In place of calculations or measurements, all entries below give a machine-learned model's estimate of what the named method would yield. Some random noise has been added.

Note on the Cu(111)/Al-ended 211 MAX-type Nb2AlC(0001) stack with 6.7 atoms/nm² of N between the layers (remark: this method has passed no lab check, and failed one on pairs that react): relaxed adhesion energy (work per area to split the interface, minimized over which surface keeps the impurity) with surrogate r2SCAN+rVV10 is 1.3 J/m².
According to surrogate r2SCAN, the interfacial segregation energy (energy at the preferred interface site, taking the semiconductor interior as zero) for interstitial Cl at the buried interface of Sc3Si5-covered Ge(001) (remark: an idealized interface) equals -4.3 eV.
The value we adopt for the surrogate HSE06 full dissociation energy (cost of separating the cluster into a vacancy and individual dopants, all neutral) of a vacancy decorated with two Bi and two Te on adjacent substitutional sites in Si is about 9.21 eV.
The surrogate r2SCAN relaxed separation work (lower of the values for leaving the impurity on the film or on the substrate) for Au(001) deposited over an amount of B equivalent to 1/3 ML on anti-CdI2-type Nb2C(01-12) (remark: not checked against measurements) is 3.1 J/m².
For a complex of one vacancy and three Te and one Ga on adjoining lattice sites in Si (Fd-3m), the full dissociation energy (cost of separating the cluster into a vacancy and individual dopants, all neutral) at the surrogate HSE06 level of theory is 9.4 eV.
With surrogate r2SCAN, the segregation energy (energy change on moving the dopant from inside the semiconductor to its most stable interface site) for an interstitial Mo atom in the interfacial region of Ti2Ga3/Si(111) (remark: an idealized interface) is -1.8 eV.
